Task: estimate the ML-r²SCAN+U and HSE06 result for Ba2Mg2MnF10 in P1.
Answer: ε_∞ 2.21

Task: estimate the ML-HSE06 hybrid DFT result for CdVF5·2H2O in Imma.
Answer: ε_∞ 2.21

Q: What does ML-r2SCAN meta-GGA give for Be2Mn2Ca2SbP3 in R-3m?
A: The electronic part of the relative permittivity at the r²SCAN level is 10.7.

Task: estimate the ML-r2SCAN meta-GGA result for SnGa2MgN4 in Cmc21.
Answer: electronic part of the relative permittivity at the r²SCAN level 5.66

Task: estimate the ML-r2SCAN meta-GGA result for AlMg3Li3P4 in F-43m.
Answer: ε_∞ 6.42

Q: What does ML-HSE06 hybrid DFT give for Al9Ho2DyC9 in P-1?
A: The ε_∞ is 9.3.

Q: What does ML-r2SCAN meta-GGA give for PrCsS2 in R-3m?
A: The electronic part of the relative permittivity at the r²SCAN level is 4.66.

Q: What does ML-r²SCAN and r²SCAN+rVV10 give for CsCu2PS4 in Pmn21?
A: The ε_∞ is 5.59.

Q: What does ML-HSE06 hybrid DFT give for Ga3La3Sr3Ba6O20 in Cmcm?
A: The ε_∞ is 3.72.

Task: estimate the ML-HSE06 hybrid DFT result for WFO3Cl in Pnma.
Answer: ε_∞ 3.38

Q: What does ML-HSE06 hybrid DFT give for SnGaSbSe in P3m1?
A: The ε_∞ is 10.7.

Q: What does ML-HSE06, on the structure from r²SCAN give for Zn3Sr4H2O7 in P3121?
A: The high-frequency dielectric constant (HSE06) is 3.35.

Task: estimate the ML-r2SCAN meta-GGA result for C24H26N6O4 in P-1.
Answer: ε_∞ 3.03

Q: What does ML-HSE06 hybrid DFT give for GaNaSiO4 in R3?
A: The ε_∞ is 2.41.

Q: What does ML-r2SCAN meta-GGA give for ZrSn4Pb5O15 in R3m?
A: The electronic part of the relative permittivity at the r²SCAN level is 5.33.

Q: What does ML-HSE06, on the structure from r²SCAN+U give for FeLiO2 in I41/amd?
A: The ε_∞ is 4.95.

Q: What does ML-r²SCAN+U and HSE06 give for Li2CoSe2O8 in P21/c?
A: The ε_∞ is 2.82.

Q: What does ML-r2SCAN meta-GGA give for GeSeS in P21/c?
A: The electronic part of the relative permittivity at the r²SCAN level is 5.70.

Task: estimate the ML-r2SCAN meta-GGA result for Na6GaAs3 in P21/c.
Answer: electronic part of the relative permittivity at the r²SCAN level 7.41

Q: What does ML-HSE06 hybrid DFT give for BeCdTe2 in Pmn21?
A: The ε_∞ is 7.03.

Task: estimate the ML-r2SCAN meta-GGA result for ZrGaSbO6 in P42nm.
Answer: ε_∞ 4.29

Q: What does ML-r2SCAN meta-GGA give for Na4SiO4 in R-3m?
A: The ε_∞ is 2.40.

Q: What does ML-r2SCAN meta-GGA give for CuAl2TaN4 in P-3m1?
A: The electronic part of the relative permittivity at the r²SCAN level is 8.6.

Q: What does ML-r²SCAN and r²SCAN+rVV10 give for V3Nb2Li5K10S20 in P-1?
A: The ε_∞ is 4.14.

Task: estimate the ML-r2SCAN meta-GGA result for CoRbC4O4 in C2/c.
Answer: electronic part of the relative permittivity at the r²SCAN level 2.60

Q: What does ML-r2SCAN meta-GGA give for YI3O9 in Cc?
A: The ε_∞ is 3.62.

Q: What does ML-r2SCAN meta-GGA give for Na2PbP2O7 in P-1?
A: The ε_∞ is 2.84.

Task: estimate the ML-HSE06 hybrid DFT result for MoCdSrF6 in P-31c.
Answer: ε_∞ 2.34

Q: What does ML-HSE06 hybrid DFT give for HfSr3O5 in P4/ncc?
A: The ε_∞ is 3.29.

Task: estimate the ML-HSE06 hybrid DFT result for MgF2 in R-3m.
Answer: ε_∞ 1.87

Q: What does ML-r²SCAN+rVV10 and HSE06 give for Na2BeTe2 in Ibam?
A: The ε_∞ is 5.21.

Q: What does ML-HSE06 hybrid DFT give for VMn2NaF8 in Cmmm?
A: The ε_∞ is 2.21.